# A fitted model's guesses for known or invented materials (not simulated directly)

| Crystal | Symmetry | Case | Theory | Remark | (0/-) defect level above the top of the valence band [eV] |
|---|---|---|---|---|---|
| RbNaHgSnTe4 | I-4, #82 | vacancy on the rubidium sublattice | ML-DFT-HSE06 | further charges may be stable | 0.12 |